Neural-network predictions for real and hypothetical materials (not first-principles results).

| Compound | Symmetry | Case | Theory | Remark | Donor level (+1/0) above Ev [eV] |
|---|---|---|---|---|---|
| Al₂Ba₃As₄ | #15 | V_{As} | ML-HSE06 | further charges may be stable | 1.22 |
| Ag2CdSiTe2S2 | Fmm2 | Mn on S's site | ML-HSE06 | further charges may be stable | 0.25 |